| Compound | Theory | Remark | W_sep (unrelaxed) [J m⁻²] |
|---|---|---|---|
| HfSr in contact with a-ZrO₂ | ML-r2SCAN | a learned potential made the glass | 3.11 |
| crystalline IrTa in contact with a-HfSiO₄ | ML-r2SCAN | a learned potential made the glass | 2.54 |
| ReTc in contact with a-Al₂O₃ | ML-r2SCAN | a learned potential made the glass | 2.18 |
| crystalline Si3Au on amorphous HfO2 | ML-r2SCAN | a learned potential made the glass | 2.15 |